1. Ni3Rb2F8 (C2/m): ML-HSE high-frequency dielectric constant 2.07
2. Al7In24SbN32 (P1): ML-r²SCAN high-frequency dielectric constant 7.04
3. Ca4LaGa4GeO14 (Cc): ML-HSE high-frequency dielectric constant 3.74
4. SnMgY2O6 (P2_1/c): ML-r²SCAN high-frequency dielectric constant 3.87
5. Cu2Gd2O5 (Pbam): ML-HSE high-frequency dielectric constant 4.96
6. HfTa3Ti2Ga3O18 (P42nm): ML-r²SCAN r2SCAN high-frequency relative permittivity 5.17
7. CuSiZnO4 (I-4): ML-HSE high-frequency dielectric constant 3.22
8. MnCuO (I4/mmm): ML-r²SCAN r2SCAN high-frequency relative permittivity 9.1
9. SrMg9SnMoN10 (I-4m2): ML-r²SCAN r2SCAN high-frequency relative permittivity 5.47
10. Te3O4 (P3121): ML-r²SCAN r2SCAN high-frequency relative permittivity 6.77
11. AlBeSiO3N (P6_3/m): ML-HSE high-frequency dielectric constant 2.89
12. CuCaF4 (P4/mmm): ML-r²SCAN r2SCAN high-frequency relative permittivity 2.51
13. CoSF (P2/m): ML-HSE high-frequency dielectric constant 5.57
14. Zn3Cs8Te2Se5 (P2_1): ML-HSEsol high-frequency dielectric constant 3.87
15. Ba4TeS3 (Cmmm): ML-HSE high-frequency dielectric constant 4.59
16. Cu2SbO4F (C2/c): ML-r2SCAN and HSE06 high-frequency dielectric constant 3.82
17. Zn2Nb3Li5Si2O16 (P1): ML-HSE high-frequency dielectric constant 3.61
18. MgRb3H5 (P4/mbm): ML-HSE high-frequency dielectric constant 2.75
19. C2H8N2S2Zn2 (Pbca): ML-HSE high-frequency dielectric constant 3.37
20. FeBa3SbO7 (I4mm): ML-HSE high-frequency dielectric constant 4.14
21. CdZn2SeS2 (Cmc2_1): ML-r²SCAN r2SCAN high-frequency relative permittivity 5.73
22. HgNaO3 (Cm): ML-r²SCAN r2SCAN high-frequency relative permittivity 4.67
23. Ge2MoWAu2O10 (P2_1): ML-HSE high-frequency dielectric constant 4.47
24. CaSr2Ge3As6 (I-42d): ML-r²SCAN r2SCAN high-frequency relative permittivity 11.0